Estimates, from a fitted model

ML-estimated thermal conductivity [W/(cm K)]:
La4PrAgS8 0.0090
Ca2.32Er1.68Bi3 0.0137
Li3SnP7 0.0293
Be0.99Zn0.01FeSb 0.131
NdSbSeS2O4 0.0134
AlCr3.96Sc0.04Se8 (F-43m, No. 216) 0.0183
LiLuS2 (R-3m, No. 166) 0.0349
TlFe3F10 (P63mc, No. 186) 0.0210
InTi 0.297
LaFe4Se12 0.0181
Zr1.12Ir0.98In0.36Sb0.54 0.053
NaRb2I3 0.0088
Ga2Ag2GeSe6 0.0056
Sc0.54Yb1.46Si2O7 0.0388
Cs6Zn3B4O12 0.0142
RbPb2I5 0.00334
Mg0.8Mn0.2O 0.101
InSnPt 0.466
Dy4Ge3O12 0.0380
Ag3SbS4 0.00487
BaAl2GeS6 0.0101
ErB3Ni4O10 0.0421
MgTiS3 (P63/mmc, No. 194) 0.0158
HoNi4As2 0.091